Surrogate-model predictions

4H-SiC, first-neighbour pair formed by substitutional B on the C site and an extra F atom between lattice sites | ML-HSE06 | fixed-charge binding energy for B_C(-1) + F_i(-1) → B_C–F_i(-2) -0.35 eV
monoclinic HfO2, Cr_i-Li_i pair | ML-HSE06 | E_B (neutral) 1.11 eV